Surrogate-model predictions

## I41/a SrWO4(001) on Pnnm OsP2(101)
surrogate r2SCAN+rVV10 results
work of separation: 0.5 J/m²

## hexagonal NbAu$_{2}$(10$\bar{1}$0)/orthorhombic PtGe(001) stack
surrogate r2SCAN+rVV10 results
work of separation: 3.6 J/m²

## tetragonal TiAl$_{3}$(101)/cubic LaPb$_{3}$(110) stack
surrogate r2SCAN+rVV10 results
work of separation: 1.9 J/m²

## α-Ti$_{3}$SiC$_{2}$(0001)/cubic Ge(111) stack
surrogate r2SCAN+rVV10 results
remark: this method failed a lab check: work of separation
work of separation: 3.4 J/m²

## cubic V$_{3}$Sn(111)/trigonal MgAl$_{2}$C$_{2}$(0001) stack
surrogate r2SCAN+rVV10 results
remark: this method failed a lab check: work of separation
work of separation: 2.9 J/m²

## R-3c InF3(11-20) on Pnma BaH2(001)
surrogate r2SCAN+rVV10 results
work of separation: 1.1 J/m²

## L-Mg$_{2}$NF(100)/tetragonal PbTiO$_{3}$(100) stack
surrogate r2SCAN+rVV10 results
work of separation: 1.7 J/m²

## tetragonal TiAl(001)/hexagonal ScB$_{2}$(0001) stack
surrogate r2SCAN+rVV10 results
work of separation: 7.9 J/m²

## MgCu2-type ScNi$_{2}$(100)/tetragonal NbTe$_{4}$(100) stack
surrogate r2SCAN+rVV10 results
work of separation: 2.8 J/m²

## anti-ThCr2Si2-type Gd$_{2}$BiO$_{2}$(101)/α-Ti$_{3}$AlC$_{2}$(0001) stack
surrogate r2SCAN+rVV10 results
work of separation: 3 J/m²

## tetragonal ZrH$_{2}$(101)/hexagonal YB$_{2}$(10$\bar{1}$1) stack
surrogate r2SCAN+rVV10 results
work of separation: 2.3 J/m²

## cubic MgAu(111)/monoclinic Te$_{2}$O$_{5}$(100) stack
surrogate r2SCAN+rVV10 results
remark: this method failed a lab check: work of separation
work of separation: 3.3 J/m²

## tetragonal Hf$_{2}$Ge(101)/hexagonal Pr(0001) stack
surrogate r2SCAN+rVV10 results
work of separation: 2.4 J/m²

## Cu(001) on top of Ca-terminated CaZrO$_{3}$(010)
surrogate r2SCAN+rVV10 results
remark: this method failed a lab check: a work of adhesion's change between two substrates
work of separation: 1.1 J/m²

## tetragonal TiAl$_{3}$(101)/tetragonal Hf$_{3}$Si$_{2}$(110) stack
surrogate r2SCAN+rVV10 results
work of separation: 3.9 J/m²

## C2/c LiTa3O8(110) on Pnma Ca2Ge(001)
surrogate r2SCAN+rVV10 results
work of separation: 1.5 J/m²

## Ir(001) on top of Nb-terminated NbB$_{2}$(0001)
surrogate r2SCAN+rVV10 results
remark: this method has passed no lab check, and failed one on pairs that react
work of separation: 7.2 J/m²

## TiSi$_{2}$(001) (Cmcm)/rhombohedral Ba$_{2}$NF(0001) stack
surrogate r2SCAN+rVV10 results
remark: this method failed a lab check: work of separation
work of separation: 1.1 J/m²

## orthorhombic Ni$_{3}$B(010)/cubic Pd$_{3}$Sn(110) stack
surrogate r2SCAN+rVV10 results
work of separation: 3.5 J/m²

## Pd(001) on top of ε-TaN-type TaN(11$\bar{2}$0)
surrogate r2SCAN+rVV10 results
remark: this method has passed no lab check, and failed one on pairs that react
work of separation: 2.5 J/m²

## Ag(001) on top of CaMoO$_{4}$(112)
surrogate r2SCAN+rVV10 results
remark: this method failed a lab check: a work of adhesion's change between two substrates
work of separation: 0.6 J/m²

## Ce(001) on top of NiGe(011)
surrogate r2SCAN+rVV10 results
remark: this method has passed no lab check, and failed one on pairs that react
work of separation: 3.1 J/m²

## Pnma PdSi(101) on Cmcm LaRh(010)
surrogate r2SCAN+rVV10 results
work of separation: 2.1 J/m²

## hexagonal Ti$_{2}$GaC(0001)/rhombohedral Al$_{2}$O$_{3}$(01$\bar{1}$2) stack
surrogate r2SCAN+rVV10 results
remark: this method failed a lab check: work of separation
work of separation: 2.5 J/m²

## cubic TbHg(110)/cubic ZrMo$_{2}$(100) stack
surrogate r2SCAN+rVV10 results
work of separation: 3.1 J/m²

## Au(001) on top of corundum-type In$_{2}$O$_{3}$(0001)
surrogate r2SCAN+rVV10 results
remark: this method failed a lab check: a work of adhesion's change between two substrates
work of separation: 1.1 J/m²

## P213 PdGa(100) on Pm-3n V3Si(110)
surrogate r2SCAN+rVV10 results
work of separation: 3.9 J/m²

## hexagonal Co(10$\bar{1}$1)/fcc Cu(111) stack
surrogate r2SCAN+rVV10 results
work of separation: 3.9 J/m²

## orthorhombic YGe$_{3}$(010)/trigonal SnSe$_{2}$(0001) stack
surrogate r2SCAN+rVV10 results
remark: this method failed a lab check: work of separation
work of separation: 2.2 J/m²

## cubic V$_{3}$Sb(100)/cubic CoSi(100) stack
surrogate r2SCAN+rVV10 results
work of separation: 3.7 J/m²

## triclinic In$_{4}$Sn$_{3}$O$_{12}$(001)/orthorhombic Sc$_{2}$S$_{3}$(001) stack
surrogate r2SCAN+rVV10 results
work of separation: 1.4 J/m²

## hexagonal Hf$_{5}$Si$_{3}$(0001)/full-Heusler Co$_{2}$MnAl(111) stack
surrogate r2SCAN+rVV10 results
work of separation: 4.6 J/m²